Machine-learning estimates, not calculations

surrogate r2SCAN+rVV10 run on Mg (10-11) on top of CdSiAs2 (101) (remark: this method failed a lab check: work of separation) finished: interfacial work of separation = 1.01 J/m2
surrogate r2SCAN+rVV10 run on RbHoSe2 (10-14) on top of ZnTe (110) finished: interfacial work of separation = 0.4 J/m2